Task: estimate the ML-DFT-r2SCAN result for Sc2CO5 [Cmc2_1].
Answer: m_e* 2.28 m0

Q: What does ML-HSE06 + SOC give for the zinc sulfide/AlxGa1−xP (x = 0.5625) interface on InP(001) (remark: this method failed a lab check)?
A: The CBM of Al0.5625Ga0.4375P relative to ZnS is -0.17 eV.

Q: What does ML-DFT-r2SCAN give for amorphous S75Li12Te8In5 (remark: a learned potential made the glass)?
A: The static dielectric constant ε_0 is 9.6.

Task: estimate the ML-DFT-r2SCAN result for the (10-10) facet of Sn3CuTa2 [P6_3/mmc].
Answer: work function 4.41 eV

Q: What does ML-r²SCAN+rVV10 give for cubic gallium arsenide (110) grown on tetragonal barium orthoplumbate (112), fit 2 (remark: this method failed a lab check)?
A: The separation work is 1.27 J/m2.

Q: What does an ML model of the study of adsorption in HSE06+D4 (starting from r²SCAN's structures) give for the (210) surface of Ba2Pd4AuIn3 [P-4m2]?
A: The HSE06+D4 adsorption energy of chlorine is -1.99 eV.

Task: estimate the ML-DFT-r2SCAN result for the (100) facet of Ru2ZrY6N9 [Immm].
Answer: work function 3.07 eV

Q: What does ML-DFT-r2SCAN give for the Ti5Sn3/Ga2AsP(001) metal-semiconductor junction?
A: The interface energy per unit area is -0.19 J/m2.

Q: What does ML-HSE06 + SOC give for In0.625Ga0.375As0.6875P0.3125/In0.1875Al0.75Ga0.0625P on GaAs(001) (remark: this method failed a lab check)?
A: The VBM of In0.625Ga0.375As0.6875P0.3125 relative to In0.1875Al0.75Ga0.0625P is 0.85 eV.

Task: estimate the ML-r²SCAN+U result for the (210) facet of manganese metatitanate [Pnma] (from the bulk band edges).
Answer: E_vac − E_VBM 5.96 eV

Q: What does ML-r²SCAN+rVV10 give for one hydrogen and one tellurium atom with their lattice sites swapped in H4TeSe3 [R3m] (charge: 0)?
A: The antisite pair formation energy (nearby sites) is 1.07 eV.

Task: estimate the ML-DFT-PBEsol result for AgTaV2 [Fm-3m].
Answer: predicted E_g 0.00 eV

Q: What does ML-r²SCAN with hybrid band edges give for the Ga0.5Be0.5O1.07N0.12/gallium nitride interface (remark: a learned potential made the glass; this method failed a lab check)?
A: The conduction-band offset ΔE_c (Ga0.5Be0.5O1.07N0.12 minus GaN) is 1.18 eV.

Task: estimate the ML-r²SCAN+rVV10 with HSE06 band edges result for cubic zinc telluride (111)B covered by tetragonal barium tritelluride (001), fit 2.
Answer: VBM of BaTe3 relative to ZnTe -0.78 eV

Task: estimate the ML-DFT-r2SCAN result for the (10-10) surface of MoZn5 [P-62m].
Answer: work function 4.39 eV

Q: What does ML-r²SCAN+rVV10 give for P213 RhSi(110) on P4/nmm LaCuOS(102) (remark: this method failed a lab check)?
A: The separation work is 1.37 J/m2.